Machine-learned estimates follow: all values approximate what the named method would give, and none is a calculation or measurement. Some random noise has been added.

With exchange and correlation described by surrogate DFT-r2SCAN, the segregation energy (dopant energy at the best interface site minus that inside the semiconductor) for an interface between Pt₅Ga₃ and Si(100) containing the S_i defect (remark: an idealized interface) is -2.2 eV.
Result for substitutional Se at the boundary between Si(100) and a film of a-In₀.₈Nb₀.₂O₁.₇ (remark: an idealized interface; a learned potential made the glass), surrogate DFT-r2SCAN level, interface segregation energy: about -1.6 eV.
Density functional theory with surrogate DFT-r2SCAN puts the segregation energy (energy change on moving the dopant from inside the semiconductor to its most stable interface site) for the Er₅Si₃/Si(100) interface with the Se_Si substitutional defect (remark: an idealized interface) at -2.4 eV.
In this work, the best-site segregation energy for the Na_i defect placed at the a-Sc₂O₃-on-Si₃Ge(001) interface (remark: an idealized interface; a learned potential made the glass) at the surrogate DFT-r2SCAN level is about -3.27 eV.
With the surrogate DFT-r2SCAN functional, the segregation energy (negative when the best interface site is more stable than a site inside the semiconductor) for the N_Si substitutional defect where WB meets Si(100) (remark: an idealized interface) works out to about -2.72 eV.
We consider interstitial Ag at the Ni₅Ga₃/Si(111) interface (remark: an idealized interface), for which the surrogate DFT-r2SCAN best-site segregation energy (interface minus semiconductor interior) is -2.47 eV.
Surrogate DFT-r2SCAN predicts the bulk-to-interface transfer energy (dopant energy at the best interface site minus that in the semiconductor) for the Te_Ge substitutional defect in the interfacial region of NiSi (MnP type)/Ge(111) (remark: an idealized interface) to be -2.10 eV.
Result for an extra H atom between lattice sites at the plane of contact between a-La₀.₆Sc₀.₄O₁.₅ and SiGe(100) (remark: an idealized interface; a learned potential made the glass), surrogate DFT-r2SCAN level, bulk-to-interface transfer energy (dopant energy at the best interface site minus that in the semiconductor): about -0.2 eV.
Entry for interstitial O at the interface that Ge(111) forms with ZrGe₂ (remark: an idealized interface): surrogate DFT-r2SCAN interfacial dopant segregation energy = -3.5 eV.
For substitutional P on the Ge site placed at the Ni₂Ga₃-on-Ge(100) interface (remark: an idealized interface), surrogate DFT-r2SCAN gives the interface segregation energy as about -0.8 eV.
Entry for Au at an interstitial site at the TiCr₂/Si(111) interface (remark: an idealized interface): surrogate DFT-r2SCAN bulk-to-interface transfer energy (dopant energy at the best interface site minus that in the semiconductor) = -2.1 eV.
As for As substituting for Ge at the junction of Ir₂Si (Co2Si type) and Ge(100) (remark: an idealized interface), the segregation energy (energy change on moving the dopant from inside the semiconductor to its most stable interface site) with surrogate DFT-r2SCAN comes out at -1.0 eV.
If you need the interface segregation energy (lowest-energy interface site minus semiconductor bulk site) for an extra W atom between lattice sites sitting between the Ta₂C film and the Si(100) surface (remark: an idealized interface), surrogate DFT-r2SCAN gives -3.40 eV.
The surrogate DFT-r2SCAN value of the energy of segregation (dopant at the optimal interface site minus dopant in the semiconductor) for Pd at an interstitial site at the Ge(111) face beneath a layer of Nb (remark: an idealized interface) is about -2.43 eV.
